Estimated by a model fitted to DFT

With estimated HSE06, we obtain for Li on Zn's site next to Y on Zn's site in wurtzite ZnO in P63mc a binding energy (positive if they attract) (between neutral defects) of 3.01 eV.
With estimated HSE06, we obtain for the Na–Zr complex (NaHf–ZrHf) in ferroelectric orthorhombic HfO2 a binding energy (positive if they attract) (between neutral defects) of 0.03 eV.
With surrogate HSE06, we obtain for the In–Y complex (InAl–YAl) in 2H-AlN a binding energy (positive if they attract) (In_Al(0) + Y_Al(+1) → In_Al–Y_Al(+1)) of -0.07 eV.
Calculations on O on Ga's site next to Re on Ga's site in beta-Ga2O3 in C2/m with ML-estimated HSE06 (remark: shallow levels aren't counted) yield a transition level above valence band (+2/+1) of 2.06 eV.